Surrogate-model predictions for real and hypothetical materials.

## Mn2Pd5Pt [Pbam, #55], (0 1 0) surface plane
ML-r2SCAN results
E_surf: 1.83 J m⁻²

## Pt2ZnTa2 [P-3m1, #164], (0001) surface plane
ML-r2SCAN results
work function: 4.46 eV

## amorphous Co48Hf41Ta11 oxide
ML-r2SCAN+rVV10 results
remark: a learned potential made the glass
elastic modulus (E): 121 GPa

## Ba2Au3P [Pmm2, #25]
ML-r2SCAN results
plasma frequency: 3.29 eV

## Pbcn MgTe2O5(110) on R-3m La2GeI2(0001)
ML-r2SCAN+rVV10 with HSE06 band edges results
valence band offset of MgTe2O5 with respect to La2GeI2: -0.95 eV

## monolayer MoTe2 on NbC(100)
ML-r2SCAN+rVV10 results
energy per unit area to separate the interface into unrelaxed slabs: 0.74 J m⁻²

## RhSn2/BAs(110) stack
ML-r2SCAN results
areal energy density of the interface: 1.30 J m⁻²

## Au(111) on a TeO2(101) substrate
ML-r2SCAN+rVV10 with HSE06 band edges results
n-type SBH: 1.88 eV

## monolayer SnS on TaC(100)
ML-r2SCAN+rVV10 with HSE06 band edges results
remark: this method failed a lab check
n-type SBH: 0.54 eV

## amorphous Sn29Ge17Se46S8
ML-r2SCAN+rVV10 results
remark: a learned potential made the glass
mass per unit volume: 4.98 g/cm3

## InSb–Cd0.9375Mg0.0625S0.9375Te0.0625 heterointerface, pseudomorphic on InAs(001)
ML-HSE06 with spin–orbit coupling results
remark: this method failed a lab check
valence band offset of InSb with respect to Cd0.9375Mg0.0625S0.9375Te0.0625: 1.86 eV

## Fe2W3S12 [P-1]
ML-r2SCAN+U results
ΔE_f: -0.48 eV per atom

## Na2ZrGeTe4 [P-1, #2], (1 -1 1) surface plane
ML-r2SCAN results
ionization potential: 4.71 eV

## Zn2InPS2 [Cmc2_1, #36]
ML-r2SCAN+rVV10 results
isotope-pure κ_ph at room temperature, averaged over directions (BTE, r2SCAN): 20.8 W/(m·K)

## 2L-HfNI
ML-r2SCAN+rVV10 results
remark: this method failed a lab check
work of adhesion (W_ad): 0.277 J m⁻²

## AgSi4OBrH7Cl [C2/m, #12], (0 1 0) surface plane, from the bulk band edges
ML-r2SCAN+rVV10 results
ionization potential: 6.23 eV

## Al0.875In0.125N–In0.125Al0.3125Ga0.5625N heterointerface, pseudomorphic on Al0.625Ga0.375N(0001)
ML-HSE06 with spin–orbit coupling results
remark: this method failed a lab check
valence band offset of In0.125Al0.875N with respect to In0.125Al0.3125Ga0.5625N: -0.45 eV

## GaSb0.9375As0.0625–Al0.3125Ga0.6875As0.4375P0.5625 heterointerface, pseudomorphic on GaSb(001)
ML-HSE06 with spin–orbit coupling results
remark: this method failed a lab check
valence band offset of GaAs0.0625Sb0.9375 with respect to Al0.3125Ga0.6875As0.4375P0.5625: 0.47 eV

## Ag/AlGaN2(0001) stack
ML-r2SCAN results
areal energy density of the interface: 1.66 J m⁻²

## Co on InAlP2(110)
ML-r2SCAN results
areal energy density of the interface: 1.48 J m⁻²

## Sc3GaO6 [R-3], Sn on Sc's site
ML-r2SCAN with HSE06 band edges results
remark: further charges may be stable
transition level ε(+/0) measured from the VBM: 4.90 eV

## LaInO3/LaGa0.5In0.5O3 on Ba0.5Sr0.5TiO3(001)
an ML model of a dielectric-dependent hybrid with spin–orbit coupling results
remark: this method failed a lab check
conduction band offset of LaGa0.5In0.5O3 with respect to LaInO3: 0.19 eV

## NaSrSe4 [P4/nbm], (101) surface
ML-r2SCAN+rVV10 results
ionization potential: 4.48 eV

## Al2SiTe [I-42d, #122], Si_i defect, in the growth that favours it most
ML-r2SCAN+rVV10 with HSE06 band edges results
remark: further charges may be stable
defect formation energy with E_F halfway between the VBM and CBM: 2.96 eV

## Ca2In3Al4Sn [Pm, #6]
ML-r2SCAN results
plasma frequency: 4.57 eV

## Sc2Zr2O7 [R3c, #161]
ML-r2SCAN results
m_e*: 2.9 m₀

## CaGa2P2 [P6_3/mmc, #194]
ML-r2SCAN+rVV10 results
B_0: 73 GPa

## Sc2VO4(AsO4) [P-42m, #111]
ML-HSE06 results
estimated E_gap: 4.57 eV

## Gd3Ho5O12 [I-43m, #217]
ML-r2SCAN results
B_0: 145 GPa

## YB12/O-terminated diamond(001) stack
ML-r2SCAN results
areal energy density of the interface: -3.54 J m⁻²

## CaRuPtGe2 [I-4m2, #119]
ML-r2SCAN results
shear elastic modulus: 68 GPa

## amorphous Be0.8Si0.2O1.2 on Si
ML-r2SCAN with hybrid band edges results
remark: a learned potential made the glass; this method failed a lab check
conduction band offset (Be0.8Si0.2O1.2 relative to Si): 2.58 eV